Machine-learning estimates, not calculations

## Cu2O (Pn-3m), Ru migration by the interstitial mechanism, cuprite, charge 0
ML-HSE06 results
migration barrier: 1.01 eV

## cubic Sc2O3, Fe_i interstitial beside carbon at an oxygen site
ML-estimated HSE06 results
remark: shallow levels aren't counted
+6/+5 level relative to the VBM: 1.9 eV

## bulk 2H-MoS2, 1NN complex of substitutional Br on the S site with the S interstitial
ML-predicted HSE06 results
remark: shallow levels aren't counted
+1/-1 thermodynamic level below the CBM: 0.6 eV

## wurtzite BeO, complex of a boron atom occupying a beryllium site and a N_i interstitial
ML-estimated HSE06 results
remark: shallow levels aren't counted
transition level below conduction band (+2/+1): 7.73 eV

## hafnon, HfSiO4, single Mg atom replacing Si next to the Lu_Hf substitutional defect
ML-HSE06 results
binding energy (positive if they attract) (Lu_Hf(-1) + Mg_Si(-2) → Lu_Hf–Mg_Si(-3)): -0.77 eV

## monoclinic InGaZnO<sub>4</sub> (P2/m, monoclinic), complex formed by Y at the Zn position and vanadium at an interstitial site, an ordered alloy
ML-predicted HSE06 results
remark: shallow levels aren't counted
transition level above valence band (+2/+1): 2.44 eV

## bulk 2H-WS2, nearest-neighbor pair of the W vacancy and a Si atom occupying a S site
ML-predicted HSE06 results
remark: shallow levels aren't counted
transition level above valence band (+1/0): 0.07 eV

## wurtzite ZnO, vacancy of O next to interstitial Zn
ML-estimated HSE06 results
remark: shallow levels aren't counted
(+4/+2) level measured from the valence band maximum: 0.42 eV

## diamond cubic Si, Ge atom occupying a Si site next to a Pd_Si substitution
ML-HSE06 results
remark: shallow levels aren't counted
energy of the +2/+1 transition above the valence band top: 0.02 eV

## zinc-blende ZnTe, S on the Te site next to a H atom at an interstitial site
ML-HSE06 results
pair binding energy at total charge -1: 0.47 eV

## GaN (P63mc), Cu interstitial, q = +2, wurtzite
ML-estimated r2SCAN results
migration barrier: 0.82 eV

## monoclinic ZrO2, Nb_Zr-C_i pair
ML-estimated HSE06 results
remark: shallow levels aren't counted
+1/-1 level relative to the VBM: 3.24 eV

## 3C-SiC (F-43m, No. 216), diffusion of interstitial vanadium, charge state +3
estimated r2SCAN meta-GGA results
migration barrier: 2.91 eV

## Al2O3 (R-3c), vacancy-assisted Mn on Al sites (with V_Al) in charge state +1, corundum
surrogate HSE06 results
migration barrier: 2.79 eV

## zinc-blende GaAs (F-43m), nearest-neighbor pair of a H_i interstitial and Sc on the Ga site
ML-predicted HSE06 results
remark: shallow levels aren't counted
distance of the +1/-1 level below the conduction band: 0.48 eV

## rutile GeO2 (P42/mnm), nearest-neighbor pair of a Be atom at an interstitial site and Zr at a Ge site
surrogate HSE06 results
E_B (neutral): 0.17 eV

## quartz (SiO2) (P3221), N_O-Si_i complex
ML-predicted HSE06 results
remark: shallow levels aren't counted
+2/+1 thermodynamic level below the CBM: 6.59 eV

## hexagonal La2O3, single Be atom replacing La and Hf on the La sublattice on neighbouring sites
ML-estimated HSE06 results
remark: shallow levels aren't counted
transition level below conduction band (0/-2): 0.42 eV

## anatase TiO2 (I41/amd), Fe_i interstitial beside an iron atom at an interstitial site
surrogate HSE06 results
binding energy (positive if they attract) (Fe_i(+1) + Fe_i(+1) → Fe_i–Fe_i(+2)): 0.01 eV

## diamond, Al(C) diffusing via V(C), q = +1
ML-estimated HSE06 results
migration energy: 8.87 eV

## SiGe, ordered as zinc blende (the real alloy is random), interstitial O beside Ag on the Ge site
ML-estimated HSE06 results
binding energy (positive if they attract) (between neutral defects): 0.53 eV

## ZrSiO4 (I41/amd), Mo at a site normally held by Si next to an extra H atom between lattice sites
estimated HSE06 results
remark: shallow levels aren't counted
thermodynamic 0/-1 level above the valence band: 4.45 eV

## fluorite CaF2, first-neighbour pair formed by Sc on the Ca sublattice and one C atom in place of a host F atom
surrogate HSE06 results
remark: shallow levels aren't counted
transition level for +4/+2 relative to the VBM: 3.67 eV

## wurtzite AlN, W at a site normally held by Al with Si substituting for Al as its nearest neighbour
ML-estimated HSE06 results
Fermi-level-dependent binding energy at mid-gap: -0.42 eV

## rock-salt TaC, Ta-site Mg with an adjacent Ta vacancy
surrogate r2SCAN results
migration barrier: 4.78 eV

## ferroelectric orthorhombic HfO2, nearest-neighbour pair of W occupying one Hf site and a single P atom replacing O
surrogate HSE06 results
binding energy (positive if they attract) (between neutral defects): 2.26 eV

## rutile SnO2 (P42/mnm), B_Sn-Mn_Sn pair
surrogate HSE06 results
fixed-charge binding energy (q = +1): 0.87 eV

## HfZrO4 (Pc), C on Hf's site next to Na on Zr's site, an ordered alloy
surrogate HSE06 results
remark: shallow levels aren't counted
0/-1 thermodynamic level (from VBM): 1.05 eV

## beta-Ga2O3, As_O-K_i pair
ML-HSE06 results
remark: shallow levels aren't counted
+1/0 thermodynamic level below the CBM: 1.96 eV

## Si3N4 (P63/m), interstitial B atoms with charge +3, β-phase
ML-r2SCAN results
migration enthalpy: 0.62 eV

## sinoite (Si2N2O), Na_Si-Sn_Si complex
ML-estimated HSE06 results
binding energy (positive if they attract) (Na_Si(0) + Sn_Si(0) → Na_Si–Sn_Si(0)): 0.65 eV

## c-BAs, V_As-F_i pair
estimated HSE06 results
energy lowering upon pairing, v_As(+1) + F_i(+1) → v_As–F_i(+2): 2.36 eV